# Output of a DFT surrogate for possibly hypothetical materials (not calculations)

| compound | symmetry | system | functional | remark | result |
|---|---|---|---|---|---|
| Y<sub>2</sub>MgZn<sub>6</sub>Ga<sub>12</sub>Cu<sub>3</sub> | I-4 | - | ML-r2SCAN | - | formation energy -0.21 eV per atom |
| NaLa<sub>2</sub>NbO<sub>6</sub> | P2<sub>1</sub>/c | (011) face | ML-r2SCAN | - | ionization energy 4.55 eV |
| Zn3GaCu3SiTe8 | P1 | at 300 K | ML-r2SCAN | - | isotopically pure lattice thermal conductivity 7.7 W/(m K) |
| Ti<sub>2</sub>CrSe<sub>7</sub> | C2 | - | ML-r2SCAN+rVV10 | - | formation energy -0.94 eV per atom |
| HgMn2O5 | P-1 | - | ML-r2SCAN+U+rVV10 | - | bulk modulus 95 GPa |
| Ta<sub>6</sub>CN<sub>2</sub> | Pbcn | - | ML-r2SCAN | - | estimated band gap 0.00 eV |
| NaErS<sub>2</sub> | R-3m | V<sub>Na</sub> center, in the growth that favours it most | ML-r2SCAN with HSE06 band edges | further charges may be stable | formation energy with Fermi level in mid gap 0.24 eV |
| InZrSbO<sub>6</sub> | Pnc2 | (100) face | ML-r2SCAN+rVV10 | - | ionization energy 7.33 eV |